{"formula": "Cu(110) with a tetragonal ZrO2(001) overlayer, lattice match 4", "xc": "ML-r2SCAN+rVV10", "remark": "this method failed a lab check", "separation work [J/m2]": 1.24}
{"formula": "Sr3Al3P5", "sg": "P-1", "xc": "ML-r2SCAN meta-GGA", "remark": "without LO-TO splitting", "highest optical phonon frequency at Γ [cm^-1]": 450}
{"formula": "Ba3GeSe5", "sg": "Pnma, No. 62", "case": "carriers: both", "xc": "ML-HSE06 with spin-orbit coupling where it matters", "conduction-band effective mass [mₑ]": 0.83}
{"formula": "a-In0.65Sn0.21Al0.14Ox", "xc": "ML-r2SCAN meta-GGA", "remark": "a learned potential made the glass", "static dielectric constant ε_0": 15.0}
{"formula": "La9Po2", "sg": "Cmc2_1, No. 36", "case": "pair of La_Po and Po_La antisite defects, charge: 0", "xc": "ML-r2SCAN meta-GGA", "site-exchange energy for two neighboring atoms [eV]": 1.06}
{"formula": "CsAgPdSe5", "sg": "P2_1/m, No. 11", "xc": "ML-r2SCAN meta-GGA", "Tr(κ_L)/3 of the isotopically pure material at room temperature (BTE, r2SCAN functional) [W m-1 K-1]": 0.60}
{"formula": "amorphous Sc68La32 oxide", "xc": "an ML model of a learned potential", "dens. [g cm⁻³]": 4.71}
{"formula": "YGa3O6", "sg": "P6_3/mmc, No. 194", "xc": "ML-HSE06, on the structure from r2SCAN+U", "clamped-ion dielectric permittivity ε(∞)": 3.66}
{"formula": "In0.0625Al0.75Ga0.1875As0.5625P0.4375/In0.25Al0.3125Ga0.4375As (substrate: GaAs(001))", "xc": "ML-HSE06 + spin-orbit coupling", "remark": "this method failed a lab check", "E_c(In0.25Al0.3125Ga0.4375As) - E_c(In0.0625Al0.75Ga0.1875As0.5625P0.4375) [eV]": 0.03}
{"formula": "Ag22Cd14Zn8S9", "sg": "P-4m2", "xc": "ML-r2SCAN+rVV10", "shear modulus G [GPa]": 27.2}
{"formula": "scheelite GdVO4", "xc": "ML-r2SCAN meta-GGA", "total (electronic + ionic) dielectric constant": 16.2}
{"formula": "SrGeV2O8", "sg": "P-4m2", "xc": "ML-HSE06 hybrid DFT", "predicted bandgap [eV]": 4.41}
{"formula": "InxGa1−xSb (x = 0.1875)/In0.125Al0.875As0.1875Sb0.8125 (substrate: InP(001))", "xc": "ML-HSE06 + spin-orbit coupling", "remark": "this method failed a lab check", "E_v(In0.1875Ga0.8125Sb) - E_v(In0.125Al0.875As0.1875Sb0.8125) [eV]": 0.58}
{"formula": "KZr11Sc6Br10N8 (001)", "sg": "I4/mmm, No. 139", "xc": "ML-r2SCAN meta-GGA", "workfunction [eV]": 2.36}
{"formula": "Pd2Ga/Si(110), with Zr segregated at the interface", "xc": "ML-r2SCAN with HSE06 band edges", "remark": "this method failed a lab check", "Φ_Bn [eV]": 0.53}
{"formula": "Ba2Pb2HoCu3O8", "sg": "P21/c", "xc": "ML-r2SCAN meta-GGA", "incompressibility [GPa]": 91}
{"formula": "Ni", "sg": "Fm-3m, No. 225", "case": "single germanium impurity atom", "xc": "ML-r2SCAN meta-GGA", "solution energy relative to the elemental solute [eV]": -0.78}
{"formula": "MgBe2N2(10-11)/YVO4(100)", "xc": "ML-r2SCAN+rVV10 with HSE06 band edges", "E_v(MgBe2N2) - E_v(YVO4) [eV]": 3.17}
{"formula": "SrV4O8", "sg": "Cm, No. 8", "xc": "ML-r2SCAN+U", "remark": "without LO-TO splitting", "highest optical phonon frequency at Γ [cm^-1]": 720}
{"formula": "amorphous Ta74Sb26 oxide", "xc": "ML-r2SCAN meta-GGA", "remark": "a learned potential made the glass", "static dielectric constant ε_0": 17.5}
{"formula": "single-layer arsenene/Nb(110)", "xc": "ML-r2SCAN+rVV10 with HSE06 band edges", "remark": "this method failed a lab check", "Φ_Bn [eV]": 0.86}
{"formula": "cubic La(111) with a Na(110) overlayer", "xc": "ML-r2SCAN+rVV10", "remark": "this method failed a lab check", "separation work [J/m2]": 0.85}
{"formula": "amorphous Sb oxynitride with 5% N", "xc": "an ML model of a learned potential", "dens. [g cm⁻³]": 4.68}
{"formula": "single-layer MoSSe (S side down)/Ir(111)", "xc": "ML-r2SCAN+rVV10 with HSE06 band edges", "remark": "this method failed a lab check", "Φ_Bn [eV]": 0.71}
{"formula": "Cs4Co3F10", "sg": "P-1, No. 2", "xc": "ML-r2SCAN+U", "hole effective mass [mₑ]": 46}
{"formula": "SrYMgRuO6", "sg": "C2, No. 5", "xc": "ML-r2SCAN meta-GGA", "incompressibility [GPa]": 149}
{"formula": "SrF2(110)/Zn2SnO4(010) [spinel (110)], lattice match 2", "xc": "ML-r2SCAN+rVV10 with HSE06 band edges", "E_v(SrF2) - E_v(Zn2SnO4) [eV]": -3.26}
{"formula": "Y4AuZn3", "sg": "Pm-3n", "case": "(221) surface", "xc": "ML-DFT (PBEsol)", "specific surface energy [J/m2]": 1.28}
{"formula": "Eu3LuAuO9", "sg": "C2, No. 5", "xc": "ML-r2SCAN meta-GGA", "predicted bandgap [eV]": 0.00}
{"formula": "Sc4SeS2", "sg": "Fmmm, No. 69", "xc": "ML-r2SCAN meta-GGA", "unscreened plasma frequency [eV]": 2.43}
{"formula": "Pb(001)/rock salt-type ZrC(110)", "xc": "ML-r2SCAN+rVV10", "remark": "this method failed a lab check", "ideal work of separation (W_sep) [J/m2]": 2.15}
{"formula": "PuO2", "sg": "Pca21", "case": "interstitial Ag", "xc": "an ML model of the study of a defect (r2SCAN, against HSE06's band edges)", "remark": "further charges may be stable", "defect formation energy for a midgap Fermi level, minimized over the allowed atomic chemical potentials [eV]": 3.96}